Estimates for ideal, clean interfaces

[ML-estimated r2SCAN+rVV10] cubic Ar(110) on trigonal Mg3Nb6O11(11-20): work of separation = 0.26 J/m²
[ML-estimated r2SCAN+rVV10] Fddd TiGe2(001) on F-43m GaSb(110) (remark: this method failed a lab check: work of separation): work of separation = 1.11 J/m²
[ML-estimated r2SCAN+rVV10] trigonal TiSe2(0001) on chalcopyrite AgInTe2(110) (remark: this method failed a lab check: work of separation): work of separation = 0.24 J/m²
[ML-estimated r2SCAN+rVV10] P63/mmc Ru(10-11) on Fm-3m BaO(100) (remark: this method failed a lab check: work of separation): work of separation = 1.15 J/m²
[ML-estimated r2SCAN+rVV10] cubic PbTe(110) on trigonal BeF2(10-11): work of separation = 0.58 J/m²
[ML-estimated r2SCAN+rVV10] Fd-3m MgSc2S4(110) on P-43m Cu3VS4(110): work of separation = 1.35 J/m²
[ML-estimated r2SCAN+rVV10] I4/mmm TiAl3(101) on Fm-3m K2S(111) (remark: this method failed a lab check: work of separation): work of separation = 0.65 J/m²
[ML-estimated r2SCAN+rVV10] Ti(0001) on B-ended MgB2(0001) (aluminium diboride structure) (remark: this method has passed no lab check, and failed one on pairs that react): work of separation = 8.05 J/m²
[ML-estimated r2SCAN+rVV10] Pm-3m LaMg(100) on P-6m2 LiPd(10-10): work of separation = 2.83 J/m²
[ML-estimated r2SCAN+rVV10] orthorhombic TiSi(001) on monoclinic TaTe2(20-1): work of separation = 1.29 J/m²
[ML-estimated r2SCAN+rVV10] layered LiNbO2(0001) on tetragonal BaCu2O2(100): work of separation = 1.36 J/m²
[ML-estimated r2SCAN+rVV10] half-Heusler NdPdBi(110) on monoclinic As2Se3(010): work of separation = 0.94 J/m²